Calculated results with some random noise added

compound	case	functional	pair binding energy (Mg_Si(-2) + v_C(+2) → Mg_Si–v_C(0)) [eV]
4H-SiC	complex of magnesium substituting for silicon and a vacant carbon site	approximate HSE06	3.01